ML-r2SCAN+rVV10 gives rhombohedral BaGe(BO3)2 in R-3c a mh* of 2.7 m_e.
ML-r2SCAN+rVV10 gives C9H5N3Po in P21 a mh* of 2.7 m_e.
ML-r2SCAN+rVV10 predicts that Ge6H8Li2F6N4 in C2/c has a mh* of 2.7 m_e.
ML-r2SCAN predicts that NaSrYH6 in P3 has a mh* of 2.0 m_e.
ML-r2SCAN, averaged at 300 K, over all directions predicts that trigonal SnSi3O8 in P3_221 has an average hole effective mass of 12 m_e.
ML-r2SCAN+rVV10 predicts that monoclinic LiTlGeSeS2 in C2/m has a mh* of 0.9 m_e.
ML-r2SCAN+rVV10 gives CH4CaP6O4 in P-1 a mh* of 2.6 m_e.
ML-r2SCAN gives BaAg2SiS4 in I222 a mh* of 0.5 m_e.
ML-r2SCAN gives tetragonal Rb2NaTmF6 in I4/m a mh* of 12 m_e.
ML-r2SCAN gives Pb3SeS2 in I4/mmm a mh* of 0.16 m_e.
ML-r2SCAN gives orthorhombic Li3MgZrNb3W4O24 in Pmm2 a mh* of 3.0 m_e.
ML-r2SCAN predicts that SrLuIO6 in P312 has a mh* of 7 m_e.
ML-r2SCAN predicts that triclinic SrZr6PbO8F12 in P-1 has a mh* of 4 m_e.
ML-r2SCAN+rVV10 predicts that monoclinic RhSbI6 in C2 has a mh* of 1.4 m_e.
ML-r2SCAN predicts that tetragonal K2Ba2OTe2 in I4/mmm has a mh* of 1.2 m_e.
ML-r2SCAN+rVV10 gives rhombohedral U4BeZn7Ag4Se20 in R3 a mh* of 4 m_e.
ML-r2SCAN predicts that monoclinic NaY(ThO3)2 in C2/c has a mh* of 3.1 m_e.
ML-r2SCAN+U gives Tl2MgPdCl6 in C2/m a mh* of 1.7 m_e.
ML-r2SCAN predicts that monoclinic Mg12Si4SnGe3Se4 in C2 has a mh* of 0.8 m_e.
ML-r2SCAN+U gives triclinic Ca2CoRuO6 in P-1 a mh* of 3 m_e.
ML-r2SCAN gives orthorhombic SmScO3 in Pnma a mh* of 2.1 m_e.
ML-r2SCAN+rVV10 gives orthorhombic BaSrMnS3 in Pnma a mh* of 5 m_e.
ML-r2SCAN+rVV10 gives N24H14O4 in P-1 a mh* of 13 m_e.
ML-r2SCAN+U gives monoclinic SrCoF5 in C2/c a mh* of 11 m_e.
ML-r2SCAN gives monoclinic NaSr4Sb3O12 in P2_1/c a mh* of 5 m_e.
ML-r2SCAN+rVV10 gives Sr11BiSb4As2P in C2221 a mh* of 0.8 m_e.
ML-r2SCAN gives monoclinic Ga2C5NH4BiBr in Pc a mh* of 1.1 m_e.
ML-r2SCAN+U predicts that orthorhombic Y2AcUO8 in Pmmm has a mh* of 1.8 m_e.
ML-r2SCAN predicts that tetragonal Ba11Np4O24 in I4_1/a has a mh* of 21 m_e.
ML-r2SCAN predicts that monoclinic Rb2Mg3H8 in C2/m has a mh* of 1.8 m_e.
ML-r2SCAN+rVV10 gives monoclinic Na3La2BiS6 in C2/m a mh* of 2.0 m_e.
ML-r2SCAN+U predicts that monoclinic Li2Ni3PdO8 in C2/m has a mh* of 2.3 m_e.